Neural-network predictions for known or invented materials

* LiReO4 (space group P42/nmc): ML-r2SCAN (remark: without LO-TO splitting) highest phonon wavenumber at q = 0 (without LO–TO splitting) 1003 cm⁻¹
* non-crystalline Ge–Si–Sb–Te–Se (19 at.% Ge, 21 at.% Si, 13 at.% Sb, 24 at.% Te and 23 at.% Se): ML-HSE06 (remark: a learned potential made the glass) predicted gap without tail states 1.61 eV
* Ti4ZnIr2W (space group P31m): ML-r2SCAN compression modulus 198 GPa
* interface of AlAs1−xSbx (x = 0.3125) with In0.125Al0.875As0.125P0.875 on a (001) Al0.75Ga0.25As substrate: ML-HSE06 + spin-orbit coupling (remark: this method failed a lab check) valence band offset ΔEv (positive if lower in In0.125Al0.875As0.125P0.875) 0.86 eV
* trigonal W2Si3Ru3O4 (space group P-3, #147): ML-HSE06 predicted band gap 0.00 eV
* tetragonal sodium lithium tantalum oxide NaLi2TaO4 (space group I-42m, #121): ML-r2SCAN predicted band gap 5.59 eV
* non-crystalline SiAlMgOx (Si:Al:Mg = 38:33:29): an ML model of a learned potential density 2.62 g/cm3
* tin in rhodium at 600 K: ML-r2SCAN segregation free energy at grain boundaries (ΔF_seg) -0.54 eV
* amorphous As19Ga11Se70: ML-r2SCAN+rVV10 (remark: a learned potential made the glass) density 4.45 g/cm3
* triclinic Ac2O2Se (space group P1, #1): ML-r2SCAN hole effective mass 1.65 m0
* cubic TiN(100) on top of trigonal CaZn2As2(10-11): ML-r2SCAN+rVV10 with HSE06 band edges (remark: this method failed a lab check) electron injection barrier 0.56 eV
* orthorhombic AuGeAl (space group Pmn2_1, #31): ML-LDA modulus of rigidity 34.6 GPa